Machine-learning estimates, not calculations

According to ML-predicted r²SCAN+rVV10, P63/mmc V2AlC(10-10) on Fm-3m PbSe(100) (remark: this method failed a lab check: work of separation) has a work of separation per unit area of 1.03 J m⁻². According to ML-predicted r²SCAN+rVV10, a rhombohedral PdCoO2(0001)/orthorhombic titanium monosilicide (210) junction has a work of separation per unit area of 4.78 J m⁻². At the ML-predicted r²SCAN+rVV10 level, Fe(110) on B-ended Ta2B(001) (CuAl2 structure) (remark: this method has passed no lab check, and failed one on pairs that react) shows an interface separation energy of 4.94 J m⁻². According to ML-predicted r²SCAN+rVV10, a scheelite calcium tungstate (001)/cubic cesium hexachloroplatinate (100) junction has a work of separation per unit area of 0.21 J m⁻².